Surrogate-model predictions

crystal & symmetry & system & theory & remark & result \\
\hline
β-Ga2O3 & C2/m & Cd on Ga's site next to interstitial Ni & ML-hybrid DFT (HSE06) & - & Eb (energy cost of separating the pair) for neutral pair from neutral constituents 3.09 eV \\
diamond cubic Si & Fd-3m & Ag on Si's site next to interstitial Ni & ML-estimated hybrid DFT (HSE06) & - & Eb (energy cost of separating the pair) for Ag_{Si}⁰ + Ni_{i}⁰ ⇌ (Ag_{Si}-Ni_{i})⁰ 0.8 eV \\
2H-WS2 & P6_3/mmc, hexagonal & Zr_{W}-P_{W} associate & ML-hybrid DFT (HSE06) & shallow levels aren't counted & ε(−2/−3) − Ev 1.22 eV \\
wurtzite ZnO & - & B on Zn's site next to interstitial Zn & ML-predicted hybrid DFT (HSE06) & shallow levels aren't counted & ε(+3/+1) − Ev 2.01 eV \\
HfZrO4 & Pc & Re on Zr's site next to interstitial Hf, an ordered alloy & ML-predicted hybrid DFT (HSE06) & shallow levels aren't counted & Ec − ε(−1/−2) 0.62 eV \\
monoclinic InGaZnO4 & P2/m, monoclinic & F_{O}-Ag_{Zn} associate, alloy with ordered site occupancy & surrogate hybrid DFT (HSE06) & - & Eb (energy cost of separating the pair) for Ag_{Zn}⁻¹ + F_{O}⁺¹ ⇌ (Ag_{Zn}-F_{O})⁰ 0.69 eV \\
4H-SiC & - & O_{i}-Ga_{C} associate & estimated hybrid DFT (HSE06) & - & Eb (energy cost of separating the pair) for neutral pair from neutral constituents 0.93 eV \\
cubic InP & F-43m, cubic & Sc_{In}-N_{P} associate & ML-estimated hybrid DFT (HSE06) & - & Eb (energy cost of separating the pair) for neutral pair from neutral constituents 0.2 eV \\
sapphire (Al2O3) & - & Cu_{i}-Cu_{i} associate & ML-estimated hybrid DFT (HSE06) & - & Eb (energy cost of separating the pair) for Fermi energy at the conduction band edge 0.74 eV \\
rutile SnO2 & - & migration of the Sb_{Sn}–Va_{Sn} pair, 3- charge state & ML-predicted hybrid DFT (HSE06) & - & migration barrier 2.93 eV \\
monoclinic HfO2 & - & Mn_{i}-Cu_{i} associate & estimated hybrid DFT (HSE06) & - & Eb (energy cost of separating the pair) for Fermi level at the host's own trapped hole's level -2.29 eV \\
rock salt MgO & - & Cl_{O}-Al_{Mg} associate & ML-predicted hybrid DFT (HSE06) & - & Eb (energy cost of separating the pair) for Al_{Mg}⁺¹ + Cl_{O}⁺¹ + 2 e⁻ ⇌ (Al_{Mg}-Cl_{O})⁰ 0.34 eV \\